Calculated results with some random noise added

wurtzite AlN, germanium on the aluminum site beside calcium replacing an aluminum atom by approximate HSE06 -> 0/-2 transition level relative to the CBM (downward) 0.19 eV
Ge, F on interstitial sites carrying total charge -1, diamond-cubic by approximate r2SCAN -> migration barrier (in all three dimensions) 0.8 eV
MoS2, K interstitial [+1], bulk 2H by approximate r2SCAN (remark: r2SCAN's barrier changed by -0.35 eV from the smaller supercell to the larger, so it may not be converged in the cell's size) -> migration energy (within the (0 0 1) plane) 1.53 eV
zinc-blende ZnSe, N in place of one Se atom next to a V_Se vacancy by approximate HSE06 -> E_B (neutral) 1.74 eV
GeO2 (P42/mnm), P migration by the interstitial mechanism, rutile, charge +3 by approximate r2SCAN -> migration barrier (in all three dimensions) 2.12 eV
α-quartz SiO2, first-neighbour pair formed by S at a site normally held by O and the N_O substitutional defect by approximate HSE06 -> energy released by the reaction N_O(0) + S_O(0) → N_O–S_O(0) 0.34 eV
HfZrO4 (Pc), diffusing Cr interstitials [0], ordered ferroelectric, unpaired electrons: 2 by approximate r2SCAN (remark: If the spin changes on the way, to 4 unpaired electrons, the barrier in r2SCAN could be as low as 1.94 eV; If the spin changes on the way, to 4 unpaired electrons, the barrier in HSE06 could be as low as 1.79 eV) -> kinetic barrier to long-range diffusion (along [1 0 0]) 2.58 eV
4H-SiC, substitutional Ge on the Si site with the S-on-C substitution as its nearest neighbour by approximate HSE06 -> charge-neutral pair binding energy 0.17 eV
wurtzite GaN, substitutional As on the N site in the first coordination shell of a vacant Ga site by approximate HSE06 (remark: As_N–v_Ga can rearrange into a lower defect) -> complex binding energy, As_N(0) + v_Ga(-3) → As_N–v_Ga(-3) 2.35 eV
bulk 2H-WS2, O_S-V_W complex by approximate HSE06 -> binding energy (positive if they attract) (Fermi level at the valence band's top) 0.47 eV
hexagonal La2O3, V_La defect next to one H atom in an interstitial position by approximate HSE06 (remark: the host may rearrange around v_La–H_i(0); the host may rearrange around v_La(0)) -> binding energy (positive if they attract) (between neutral defects) 5.97 eV
sinoite (Si2N2O), nearest-neighbour pair of the N-on-O substitution and Al at a site normally held by Si by approximate HSE06 -> charge-conserving binding energy for Al_Si(-1) + N_O(-1) → Al_Si–N_O(-2) -1.93 eV
baddeleyite-type HfO2, S on the O site paired with a missing O atom by approximate HSE06 (remark: a level of S_O–v_O may be missing) -> +1/0 level relative to the VBM 4.92 eV
GaAs, Zn on interstitial sites in charge state 0, zinc-blende by approximate r2SCAN -> migration barrier (in all three dimensions) 1.46 eV
β-Si3N4, complex of a H_i interstitial and an extra, interstitial O atom by approximate HSE06 (remark: the host may rearrange around H_i–O_i(-1)) -> location of ε(-1/-3) above the valence band edge 5.23 eV
InGaAs2 (P-4m2), +1 state of diffusing B interstitials, ordered zinc-blende by approximate HSE06 -> diffusion barrier (within the (0 0 1) plane) 1.08 eV
baddeleyite (ZrO2), Y on Zr's site next to a vacancy of O by approximate HSE06 -> binding energy with the Fermi level at mid-gap 0.72 eV
bulk hexagonal BN, complex of O replacing a N atom and interstitial H by approximate HSE06 -> binding energy (attraction positive) for O_N(+1) + H_i(-1) → O_N–H_i(0) 1.69 eV
alpha-Al2O3 (R-3c), Cl on O's site next to interstitial O by approximate HSE06 (remark: Cl_O–O_i(+5) can rearrange into a lower defect; Cl_O–O_i(+5) has rearranged away from the named sites; Cl_O–O_i(+5) may not be converged; the host may rearrange around O_i(+2)) -> pair binding energy for a Fermi level at the valence band's top 0.04 eV
wurtzite ZnO, H_i interstitial beside Sn on the Zn site by approximate HSE06 (remark: Sn_Zn–H_i(+3) is lower with its parts further apart) -> binding energy (positive if they attract) (Fermi level at mid-gap) -1.32 eV
zinc-blende CdTe (F-43m), single Te vacancy directly beside As substituting for Te by approximate HSE06 -> binding energy for all-neutral constituents 1.25 eV
hafnon, HfSiO4, single H interstitial immediately neighbouring one La atom in place of a host Hf atom by approximate HSE06 -> charge-neutral pair binding energy 5.42 eV
rutile TiO2, F at an O site by approximate HSE06 (remark: sensitive to the host's soft mode) -> E_C − ε(+1/0) 0.4 eV
β-Ga2O3, F on O's site next to Fe on Ga's site by approximate HSE06 -> +2/+1 level, VBM-referenced 0.31 eV
LaAlO3 (R-3c), Hf migration by the interstitial mechanism, rhombohedral, charge +2, unpaired electrons: 2 by approximate r2SCAN (remark: In HSE06 the form with 0 unpaired electrons is 0.05 eV lower, and its own barrier is 2.66 eV) -> kinetic barrier to long-range diffusion (in all three dimensions) 1.66 eV
fluorite CaF2, H atom at an interstitial site beside Na in place of one Ca atom by approximate HSE06 -> binding energy (positive if they attract) (Fermi level at mid-gap) 0.9 eV
rock-salt MgO, B at a Mg site by approximate HSE06 -> energy of the +1/0 transition above the valence band top 4.97 eV
zinc-blende InP, 1NN complex of Se on the P sublattice with Mg substituting for In by approximate HSE06 -> binding energy, neutral complex from neutral partners 1.85 eV
bixbyite In2O3, nearest-neighbor pair of substitutional Al on the In sublattice and Al replacing an In atom by approximate HSE06 -> E(+1/0) − E_VBM 0.62 eV
silicon, complex of substitutional B on the Si sublattice and a C atom at an interstitial site by approximate HSE06 -> association energy for B_Si(-1) + C_i(0) → B_Si–C_i(-1) 1.05 eV
Al (Fm-3m), Pt_Al bound to a nearest-neighbour Al vacancy, fcc by approximate r2SCAN -> migration barrier (in all three dimensions) 1.58 eV
InGaZnO4 (P2/m), single N atom replacing O adjacent to an extra F atom between lattice sites, an ordered alloy by approximate HSE06 (remark: N_O–F_i can rearrange into a lower defect) -> distance of the -1/-2 level below the conduction band 0.71 eV